Learned estimates of DFT results for known or invented materials (not simulated directly):

[ML-r2SCAN+rVV10] bilayer CuAlP2Se6 (remark: this method failed a lab check): work of adhesion (Wad) = 0.270 J/m^2
[ML-r2SCAN+rVV10] Fe3S4 bilayer (remark: this method failed a lab check): work of adhesion (Wad) = 0.381 J/m^2